Surrogate-model predictions

compound & method & remark & ideal work of separation [J m-2] \\
\hline
C2/m Ti8Se3(001) on R-3m RbDyO2(10-14) & ML-estimated r2SCAN+rVV10 & this method failed a lab check: work of separation & 1.37 \\
film of R-3m PtCoO2(0001) on R-3m RbDyS2(10-14) & ML-estimated r2SCAN+rVV10 & this method failed a lab check: work of separation & 2.43 \\
film of Fm-3m K2SiF6(110) on P4/nmm LaOF(100) & ML-estimated r2SCAN+rVV10 & - & 0.55 \\
film of P21/m Pt6Si5(001) on P63/mmc MnSb(10-11) & ML-estimated r2SCAN+rVV10 & - & 2.43 \\
Pm-3m TlBr(110) on C2/c LaNbO4(110) & ML-estimated r2SCAN+rVV10 & - & 0.67 \\
film of Fm-3m Co(100) on Pnma CaSnO3(010) & ML-estimated r2SCAN+rVV10 & this method failed a lab check: work of separation & 2.25 \\
Fm-3m ZrB12(110) on P6/mmm AlB2(0001) & ML-estimated r2SCAN+rVV10 & - & 3.1 \\
Cu(111) on YPO4(100) (zircon structure) & ML-estimated r2SCAN+rVV10 & this method failed a lab check: a work of adhesion's change between two substrates & 0.76 \\
film of Pnnm CrB4(101) on Pbca PdS2(001) & ML-estimated r2SCAN+rVV10 & this method failed a lab check: work of separation & 1.39 \\
film of Fm-3m LiI(110) on Fm-3m GeTe(110) & ML-estimated r2SCAN+rVV10 & - & 0.5 \\
film of P6/mmm NdGa2(10-12) on Fd-3m LaPt2(100) & ML-estimated r2SCAN+rVV10 & - & 2.7 \\
film of Pm-3m NbRh3(100) on Pnma HfSi(110) & ML-estimated r2SCAN+rVV10 & - & 4.3 \\
film of Fm-3m TbN(100) on Fd-3m Si(100) & ML-estimated r2SCAN+rVV10 & - & 1.73 \\
I4/mmm SrGa4(101) on Fddd SrN6(011) & ML-estimated r2SCAN+rVV10 & this method failed a lab check: work of separation & 0.67 \\
Pb(001)/ruthenium diboride-type OsB2(110) & ML-estimated r2SCAN+rVV10 & this method has passed no lab check, and failed one on pairs that react & 1.61 \\
CuPd(110) on TaN-ended TaN(11−21) (ε-TaN structure) & ML-estimated r2SCAN+rVV10 & this method has passed no lab check, and failed one on pairs that react & 3.1 \\
film of Pnma BaCO3(001) on P42/nmc ZrO2(101) & ML-estimated r2SCAN+rVV10 & - & 0.52 \\
film of P42/mnm CrO2(100) on Pnma Co2Si(100) & ML-estimated r2SCAN+rVV10 & - & 2.34 \\
La(001)/lithium metasilicate-type Li2SiO3(100) & ML-estimated r2SCAN+rVV10 & this method failed a lab check: a work of adhesion's change between two substrates & 0.66 \\
Tl(0001)/Ti-terminated 211 MAX-type Ti2SnC(0001) & ML-estimated r2SCAN+rVV10 & this method has passed no lab check, and failed one on pairs that react & 2.32 \\
film of Fm-3m LaH2(111) on I41/amd ScVO4(101) & ML-estimated r2SCAN+rVV10 & this method failed a lab check: work of separation & 1.6 \\
film of P63/mmc Zr(10-10) on P-3m1 CaMg2N2(10-11) & ML-estimated r2SCAN+rVV10 & this method failed a lab check: work of separation & 1.9 \\
film of Cmce CoGe2(110) on Pm-3m SrHg(110) & ML-estimated r2SCAN+rVV10 & - & 1.96 \\
film of Pbcn Mo2C(010) on I4/mmm NbPd3(101) & ML-estimated r2SCAN+rVV10 & - & 5.28 \\
film of P63/mmc Ru(10-10) on R-3m NaInS2(10-14) & ML-estimated r2SCAN+rVV10 & this method failed a lab check: work of separation & 1.91 \\
film of I4/mmm TiAl3(101) on Fm-3m CsF(110) & ML-estimated r2SCAN+rVV10 & this method failed a lab check: work of separation & 1.03 \\
film of P63/mmc Tc(10-10) on P6/mmm SrAg5(11-21) & ML-estimated r2SCAN+rVV10 & - & 2.6 \\
film of P-3m1 PdTe2(0001) on Pnma MoO3(100) & ML-estimated r2SCAN+rVV10 & this method failed a lab check: work of separation & 0.33 \\
film of P4/mmm MnGa(001) on Pnnm RuP2(101) & ML-estimated r2SCAN+rVV10 & this method failed a lab check: work of separation & 3.4 \\
Ga(010)/Ti-terminated 211 MAX-type Ti2SnC(0001) & ML-estimated r2SCAN+rVV10 & this method has passed no lab check, and failed one on pairs that react & 3.58 \\
film of Fm-3m Ni(111) on Pm-3m MgAg(110) & ML-estimated r2SCAN+rVV10 & - & 2.98 \\
film of P63/mmc CuS(0001) on Fm-3m PtIn2(111) & ML-estimated r2SCAN+rVV10 & - & 1.26 \\